Properties predicted by machine learning for possibly hypothetical materials (not first-principles results).

When the junction between Al0.8125Ga0.1875P and Al0.25Ga0.75As0.625Sb0.375 on GaAs(001) is calculated with ML-HSE06 + spin-orbit coupling (remark: this method failed a lab check), the conduction band offset E_c(Al0.25Ga0.75As0.625Sb0.375) − E_c(Al0.8125Ga0.1875P) is 0.55 eV. When the junction between AlAs0.625Sb0.375 and GaAs on Ge(001) is calculated with ML-HSE06 + spin-orbit coupling (remark: this method failed a lab check), the conduction band offset E_c(GaAs) − E_c(AlAs0.625Sb0.375) is -0.09 eV. When the junction between In0.5625Ga0.4375P and Hg0.5Cd0.5S on GaSb(110) is calculated with ML-HSE06 + spin-orbit coupling (remark: this method failed a lab check), the conduction band offset E_c(Hg0.5Cd0.5S) − E_c(In0.5625Ga0.4375P) is -0.38 eV. When the junction between In0.9375Al0.0625P and AlAs0.3125Sb0.6875 on InAs(001) is calculated with ML-HSE06 + spin-orbit coupling (remark: this method failed a lab check), the conduction band offset E_c(AlAs0.3125Sb0.6875) − E_c(In0.9375Al0.0625P) is 0.68 eV. When the junction between GaAs0.5625Sb0.4375 and Al0.3125Ga0.6875Sb on In0.6875Ga0.3125As(001) is calculated with ML-HSE06 + spin-orbit coupling (remark: this method failed a lab check), the conduction band offset E_c(Al0.3125Ga0.6875Sb) − E_c(GaAs0.5625Sb0.4375) is 0.62 eV. When Al0.4375Ga0.5625As/In0.3125Al0.6875As0.875P0.125 on GaAs(001) is calculated with ML-HSE06 + spin-orbit coupling (remark: this method failed a lab check), the conduction band offset E_c(In0.3125Al0.6875As0.875P0.125) − E_c(Al0.4375Ga0.5625As) is -0.19 eV. We ran ML-HSE06 + spin-orbit coupling on the junction between InP and In0.8125Ga0.1875As0.375P0.625 on In0.25Al0.75As(001) (remark: this method failed a lab check) and found that its conduction band offset E_c(In0.8125Ga0.1875As0.375P0.625) − E_c(InP) is -0.13 eV. We ran ML-HSE06 + spin-orbit coupling on the junction between In0.125Ga0.875As and In0.125Al0.875As0.3125Sb0.6875 on GaSb(110) (remark: this method failed a lab check) and found that its conduction band offset E_c(In0.125Al0.875As0.3125Sb0.6875) − E_c(In0.125Ga0.875As) is 1.42 eV. We ran ML-HSE06 + spin-orbit coupling on the junction between CdSe and In0.3125Al0.6875Sb on Al0.625Ga0.375Sb(001) (remark: this method failed a lab check) and found that its conduction band offset E_c(In0.3125Al0.6875Sb) − E_c(CdSe) is 1.27 eV. When the junction between In0.8125Al0.1875P and Hg0.25Zn0.75S0.125Se0.875 on GaSb(001) is calculated with ML-HSE06 + spin-orbit coupling (remark: this method failed a lab check), the conduction band offset E_c(Hg0.25Zn0.75S0.125Se0.875) − E_c(In0.8125Al0.1875P) is -0.37 eV. We ran ML-HSE06 + spin-orbit coupling on the junction between In0.4375Al0.5625As and In0.625Ga0.375As0.625Sb0.375 on GaSb(001) (remark: this method failed a lab check) and found that its conduction band offset E_c(In0.625Ga0.375As0.625Sb0.375) − E_c(In0.4375Al0.5625As) is -0.45 eV. We ran ML-HSE06 + spin-orbit coupling on the junction between In0.3125Ga0.6875As0.75Sb0.25 and In0.375Al0.5Ga0.125As on In0.5625Al0.4375P(110) (remark: this method failed a lab check) and found that its conduction band offset E_c(In0.375Al0.5Ga0.125As) − E_c(In0.3125Ga0.6875As0.75Sb0.25) is 0.29 eV. When the junction between Zn0.6875Cd0.3125S and In0.0625Al0.3125Ga0.625As on InP(001) is calculated with ML-HSE06 + spin-orbit coupling (remark: this method failed a lab check), the conduction band offset E_c(In0.0625Al0.3125Ga0.625As) − E_c(Zn0.6875Cd0.3125S) is 0.09 eV. When the junction between In0.75Ga0.25As and Zn0.375Cd0.1875Mg0.4375S0.375Se0.625 on Zn0.75Cd0.25Se(001) is calculated with ML-HSE06 + spin-orbit coupling (remark: this method failed a lab check), the conduction band offset E_c(Zn0.375Cd0.1875Mg0.4375S0.375Se0.625) − E_c(In0.75Ga0.25As) is 0.74 eV. When the junction between AlAs and In0.8125Al0.1875As on In0.25Ga0.75As(110) is calculated with ML-HSE06 + spin-orbit coupling (remark: this method failed a lab check), the conduction band offset E_c(In0.8125Al0.1875As) − E_c(AlAs) is -0.52 eV. When In0.375Ga0.625As/In0.25Al0.75As on InP(110) is calculated with ML-HSE06 + spin-orbit coupling (remark: this method failed a lab check), the conduction band offset E_c(In0.25Al0.75As) − E_c(In0.375Ga0.625As) is 0.81 eV.